Machine-learning estimates, not calculations

- hexagonal Ta₅N₆ (0001)/rhombohedral PdCoO₂ (0001) interface: estimated r2SCAN+rVV10 separation work 4.85 J m-2
- P63/mcm Hf5Al3N(0001) on Fm-3m Cs2TeBr6(111): estimated r2SCAN+rVV10 (remark: this method failed a lab check: work of separation) separation work 1.67 J m-2